Surrogate-model predictions

ML-predicted r2SCAN+rVV10 run on trigonal calcium iodide (0001) deposited on cubic sodium fluoride (100) finished: ideal work of separation = 0.2 J m-2
ML-predicted r2SCAN+rVV10 run on rhombohedral NaScO₂ (101̄4) deposited on half-Heusler TaRuSb (110) finished: ideal work of separation = 1 J m-2
ML-predicted r2SCAN+rVV10 run on α-Ti₃AlC₂ (0001) deposited on orthorhombic yttrium monosilicide (001) finished: ideal work of separation = 2.7 J m-2
ML-predicted r2SCAN+rVV10 run on Fddd TiSi2(001) on F-43m NiMnSb(111) finished: ideal work of separation = 3 J m-2
ML-predicted r2SCAN+rVV10 run on δ-NbN (100) deposited on cubic LuMg (100) finished: ideal work of separation = 2.5 J m-2
ML-predicted r2SCAN+rVV10 run on hcp osmium (101̄0) deposited on tetragonal titanium hydride (112) finished: ideal work of separation = 3.7 J m-2
ML-predicted r2SCAN+rVV10 run on tetragonal potassium tetrachloroplatinate (111) deposited on rhombohedral NaTmS₂ (101̄4) finished: ideal work of separation = 0.3 J m-2
ML-predicted r2SCAN+rVV10 run on Pn-3m Cu2O(110) on F-43m TmNiSb(100) finished: ideal work of separation = 2.4 J m-2
ML-predicted r2SCAN+rVV10 run on Fd-3m YNi2(110) on I4/mmm TiGa3(101) finished: ideal work of separation = 3.6 J m-2
ML-predicted r2SCAN+rVV10 run on film of calcium (111) on gallium nitride (112̄0) (remark: this method failed its lab check) finished: ideal work of separation = 2.1 J m-2
ML-predicted r2SCAN+rVV10 run on orthorhombic dimolybdenum carbide (101) deposited on WC-type molybdenum phosphide (101̄1) finished: ideal work of separation = 4.1 J m-2
ML-predicted r2SCAN+rVV10 run on cubic SrHg (100) deposited on cubic argon (110) (remark: this method failed a lab check: work of separation) finished: ideal work of separation = 0.1 J m-2
ML-predicted r2SCAN+rVV10 run on Pm-3m HoHg(110) on P63/mmc Cd(0001) finished: ideal work of separation = 1.6 J m-2
ML-predicted r2SCAN+rVV10 run on F-43m InSb(110) on P21/c LaTaO4(100) finished: ideal work of separation = 0.4 J m-2
ML-predicted r2SCAN+rVV10 run on cubic NbRuSb (100) deposited on cuprite cuprous oxide (110) finished: ideal work of separation = 2.3 J m-2
ML-predicted r2SCAN+rVV10 run on tetragonal Hf₃Ge₂ (100) deposited on orthorhombic diniobium carbide (100) finished: ideal work of separation = 3.7 J m-2
ML-predicted r2SCAN+rVV10 run on tetragonal CuMnAs (001) deposited on cubic YMg (100) finished: ideal work of separation = 2.9 J m-2
ML-predicted r2SCAN+rVV10 run on film of CuAu (101) on lead tungstate (001) (remark: this method failed a lab check: a work of adhesion's change between two substrates) finished: ideal work of separation = 0.6 J m-2
ML-predicted r2SCAN+rVV10 run on fcc palladium (110) deposited on orthorhombic calcium titanate (001) (remark: this method failed a lab check: work of separation) finished: ideal work of separation = 1.4 J m-2
ML-predicted r2SCAN+rVV10 run on Pm-3m Fe4N(110) on P3121 Te(10-10) (remark: this method failed a lab check: work of separation) finished: ideal work of separation = 2.6 J m-2
ML-predicted r2SCAN+rVV10 run on hexagonal niobium gallium carbide (101̄0) deposited on orthorhombic platinum digermanide (010) finished: ideal work of separation = 1.9 J m-2
ML-predicted r2SCAN+rVV10 run on Pnma IrSi(010) on P-3m1 Ta2C(01-11) finished: ideal work of separation = 3.8 J m-2
ML-predicted r2SCAN+rVV10 run on bcc lithium (110) deposited on tetragonal cobalt distannide (110) finished: ideal work of separation = 1.8 J m-2
ML-predicted r2SCAN+rVV10 run on cubic ScPt₃ (100) deposited on tetragonal Rb₂CaH₄ (001) (remark: this method failed a lab check: work of separation) finished: ideal work of separation = 1.2 J m-2
ML-predicted r2SCAN+rVV10 run on rhombohedral zinc metagermanate (0001) deposited on cubic barium fluoride (111) finished: ideal work of separation = 0.6 J m-2
ML-predicted r2SCAN+rVV10 run on P4/mmm CuAu(101) on F-43m CuI(100) (remark: this method failed a lab check: work of separation) finished: ideal work of separation = 0.8 J m-2
ML-predicted r2SCAN+rVV10 run on perovskite NdRhO₃ (100) deposited on β-Ba₂TiO₄ (101̄) finished: ideal work of separation = 1.9 J m-2
ML-predicted r2SCAN+rVV10 run on orthorhombic platinum monogermanide (001) deposited on orthorhombic magnesium germanium nitride (010) (remark: this method failed a lab check: work of separation) finished: ideal work of separation = 2.2 J m-2
ML-predicted r2SCAN+rVV10 run on hexagonal Ru₂B₃ (101̄2) deposited on zircon-type hafnium silicate (110) (remark: this method failed a lab check: work of separation) finished: ideal work of separation = 1.2 J m-2
ML-predicted r2SCAN+rVV10 run on Fm-3m HoTe(100) on Fm-3m AcH2(110) finished: ideal work of separation = 1 J m-2
ML-predicted r2SCAN+rVV10 run on film of rhodium (111) on niobium monoxide (110) (remark: this method has passed no lab check, and failed one on pairs that react) finished: ideal work of separation = 3.8 J m-2
ML-predicted r2SCAN+rVV10 run on orthorhombic scandium monogermanide (111) deposited on hexagonal gallium nitride (101̄0) (remark: this method failed a lab check: work of separation) finished: ideal work of separation = 1.8 J m-2